trigonal Zn6Co4SnGe (P-3m1) was studied in ML-r2SCAN, where its electron-phonon resistivity at 300 K equals 32 μΩ cm. Zn and V on each other's sites in ZnV2O6 (P-1) (charge: 0) was studied in ML-r2SCAN, where its formation energy of a pair of neighbouring anti-site defects equals 2.0 eV. monoclinic Ba2CeNp2Se6 (C2/m) was studied in ML-HSE06, where its predicted bandgap energy equals 0.7 eV. Within ML-r2SCAN, Be3Mo on amorphous HfO2 (remark: a learned potential made the glass) is found to have a W_sep (unrelaxed) of 3.3 J m-2. Within ML-r2SCAN, trigonal K2Cr2AgP4Se5O14 (P-3) is found to have a hole effective mass mp* of 7 m_0. amorphous Si79Ta21 oxide was studied in an ML model of a learned potential, where its ρ_mass equals 3.2 g/cm³. MoIr3 on 6H-SiC(0001) was studied in ML-r2SCAN with HSE06 band edges (remark: this method failed a lab check), where its barrier height ΦBn equals 1.8 eV. A vacancy on the Si sublattice in monoclinic ZnSiAsP (Cc) was studied in ML-r2SCAN with HSE06 band edges (remark: further charges may be stable), where its (1+/0) donor level above the valence band equals 0.6 eV. Within ML-r2SCAN, TaIr on AlSb(001) is found to have an interface energy of 0.9 J m-2. orthorhombic CdV3S4 (Pmn21) was studied in ML-HSE06, where its predicted bandgap energy equals 1.7 eV. the a-SiO2/a-HfO2 heterostructure with a ternary oxide interlayer of 75 cation% Gd and 25 cation% Lu was studied in ML-r2SCAN (remark: a learned potential made the glass; this method failed a lab check; the HfO2 is largely crystalline), where its Vth shift equals -0.39 V. bilayer Cd3Si2O5(OH)4 was studied in ML-r2SCAN+rVV10 (remark: this method failed a lab check), where its interfacial work of separation equals 0.41 J m-2.